GaAs0.375Sb0.625/Hg0.4375Zn0.25Mg0.3125Se on InP(110) | ML-HSE06 + SOC (remark: this method failed a lab check) | CBO (Hg0.4375Zn0.25Mg0.3125Se − GaAs0.375Sb0.625): -0.61 eV
tetragonal SnO(001)/perovskite GdScO3(110) heterojunction | ML-r2SCAN+rVV10 with HSE06 band edges (remark: 4f levels left out) | VBO (SnO − GdScO3): 2.59 eV